Neural-network predictions for known or invented materials (not calculations):

## triclinic LiHgI$_3$ (P1)
ML-r²SCAN+rVV10 results
mean electron effective mass: 0.59 m_e